Read every value below as a machine-learned estimate of what the stated method would give, not as a calculation or measurement. Some random noise has been added.

Result for the Li_i defect at the junction of Mo3Ge and SiGe(110) (remark: an idealized interface), surrogate r2SCAN level, energy of segregation (dopant at the optimal interface site minus dopant in the semiconductor): -0.4 eV.
The neutral-interstitial binding energy obtained with surrogate HSE06 for the C4V complex in Si after capturing interstitial Sc is 5.9 eV.
For the binding energy (separated minus paired, all defects neutral) of an extra Ni atom between lattice sites in the first coordination shell of a single P atom replacing O in anatase TiO2, surrogate HSE06 yields 2.5 eV.
For a system consisting of a single Zn interstitial paired with a single Na interstitial at nearest-neighbour distance in Si (Fd-3m), the surrogate HSE06 association energy (energy released on pairing, with all species neutral) is 1.3 eV.
Evaluating the pair binding energy for the Sr-on-Si substitution as a nearest neighbour of interstitial Ti in Si (remark: all defects neutral) with surrogate HSE06 gives about 2.85 eV.
For reference, the surrogate r2SCAN+rVV10 film-substrate work of separation (including relaxation, with the impurity remaining on the surface where it is more stable) for Mg(0001)/W-ended WC(0001) (tungsten carbide structure) with 13.7 atoms of C per square nanometre between film and substrate (remark: this method has passed no lab check, and failed one on pairs that react) is 2.8 J/m².
Entry for an interstitial Cl atom at the junction of Hf2Si and SiGe(001) (remark: an idealized interface): surrogate r2SCAN solute segregation energy (energy with the dopant at its preferred interface site less that with it in the semiconductor) = -2.45 eV.
Question: For the F_i defect sitting between the amorphous Tb2O3 film and the Si(001) surface (remark: an idealized interface; a learned potential made the glass), what is the bulk-to-interface transfer energy (dopant energy at the best interface site minus that in the semiconductor) in surrogate r2SCAN? Answer: about -3.53 eV.
Method: surrogate HSE06; property: binding energy (cost of moving the two defects far apart, all species neutral); structure: the B_i defect next to the B_Zn substitutional defect in ZnSe (F-43m); value: 2.5 eV.
In this work, the interface segregation energy (referenced to the dopant inside the semiconductor, negative if the best interface site attracts it) for the Al interstitial at the junction of WB and Si(001) (remark: an idealized interface) at the surrogate r2SCAN level is about -2.5 eV.
